crystal  space group  method  states at Fermi level with spin-orbit coupling [per eV per atom]
In5Au2  C2/c  ML-r²SCAN  0.365
Na3Se8SiSn3  R-3m  ML-r²SCAN  0.317